# Surrogate-model predictions for real and hypothetical materials (not calculations)

ML-DFT (r2SCAN) predicts that Y5Ru2Sn4 (Pbam) has a ħω_p of 2.60 eV.